Properties predicted by machine learning for real and hypothetical materials:

## cubic Au1 Os1 Sc2 (space group Fm-3m)
ML-DFT (r2SCAN) results
bare plasma frequency ω<sub>pl</sub>: 5.8 eV

## orthorhombic Pb8 Rb3 Si2 Y3 (space group Cmc2<sub>1</sub>)
ML-hybrid DFT (HSE06) results
predicted band-gap energy: 0.0 eV

## tetragonal Hg1 In2 Te4 (space group I-4), (101) slab, from the bulk band edges
ML-hybrid DFT (HSE06) results
IP: 5.7 eV

## monolayer ZrSe<sub>2</sub>/Y(10-10)
ML-r2SCAN+rVV10 with HSE06 band edges results
remark: this method failed a lab check
barrier height Φ<sub>Bn</sub>: 0.3 eV